1. body-centered cubic Li(111)/rhombohedral MgAl2Se4(0001), lattice match 2: ML-r2SCAN+rVV10 (remark: this method failed a lab check) ideal work of separation 0.35 J m⁻²
2. monolayer PdSe2 in contact with NbS2: ML-r2SCAN+rVV10 Wad (unrelaxed) 0.33 J m⁻²